Estimated by a model fitted to DFT

{"compound": "monoclinic HfO2", "space_group": "P21/c", "system": "Si on Hf's site next to interstitial C", "method": "estimated HSE06", "E_bind (neutral defects, > 0 is attractive) [eV]": 2.19}
{"compound": "orthorhombic N2OSi2", "space_group": "Cmc2_1", "system": "(Be_Si–Li_Si) defect complex", "method": "ML-estimated HSE06", "E_bind ((Be_Si-Li_Si)^5- formed from Be_Si^2- + Li_Si^3-, > 0 is attractive) [eV]": -2.7}
{"compound": "α-quartz O2Si", "space_group": "P3_221", "system": "(As_O–Be_Si) defect complex", "method": "estimated HSE06", "E_bind (neutral defects, > 0 is attractive) [eV]": 5.24}
{"compound": "3C-SiC", "space_group": "F-43m", "system": "In on C's site next to Sb on Si's site", "method": "ML-predicted HSE06", "E_bind (neutral defects, > 0 is attractive) [eV]": 1.39}
{"compound": "diamond (C)", "system": "(O_C–Cu_i) defect complex", "method": "ML-estimated HSE06", "remark": "shallow levels aren't counted", "(+/0) defect level above the top of the valence band [eV]": 2.06}
{"compound": "θ-Al2O3", "space_group": "C2/m", "system": "(N_O–W_Al) defect complex", "method": "ML-estimated HSE06", "E_bind ((N_O-W_Al)^2+ formed from N_O^0 + W_Al^2+, > 0 is attractive) [eV]": 2.28}
{"compound": "Ge", "system": "N on a lattice site complexed with vanadium on a lattice site", "method": "estimated HSE06", "E_bind ((N_Ge-vanadium_Ge)^0 formed from N_Ge^- + vanadium_Ge^+, > 0 is attractive) [eV]": 1.54}
{"compound": "c-In2O3", "system": "(Ag_In–Ge_In) defect complex", "method": "ML-estimated HSE06", "E_bind (neutral defects, > 0 is attractive) [eV]": 2.08}